Calculated results with some random noise added

Compound; System; Method; Energy of the 0/-1 transition below the conduction band bottom [eV]
zinc-blende ZnTe; Al_Zn-V_Zn complex; approximate HSE06; 2.33